Please note that all values here are machine-learned estimates of the indicated method's results, not actual calculations or measurements. Some random noise has been added.

Using ML-HSE06 hybrid DFT, we find that the incremental interstitial binding energy for a vacancy decorated with four Ga on adjacent substitutional sites in diamond-cubic Ge (Fd-3m) after capturing the Zr_i defect (remark: all defects neutral) is about 2.28 eV.
At the ML-HSE06 hybrid DFT level, the overall binding energy for the vacancy-centred Be2CV cluster in diamond cubic Si (remark: all defects neutral) is 3.39 eV.
The ML-HSE06 hybrid DFT number for the pair binding energy for neutral pair from neutral constituents (isolated defects minus complex) of interstitial Ag next to interstitial Mn in diamond-cubic Ge (Fd-3m) is 0.4 eV.
Note on the Al_{Si}-C_{i} associate in zinc blende Si0.5Ge0.5 (ordered alloy phase): complex binding energy (> 0 is attractive) for neutral pair from neutral constituents with ML-HSE06 hybrid DFT is 1.2 eV.
Using ML-HSE06 hybrid DFT, we find that the sequential binding energy (energy with which the preformed neutral cluster holds one further neutral interstitial) for the W_i defect held at the N4V cluster in diamond-cubic Ge (Fd-3m) is 3.23 eV.
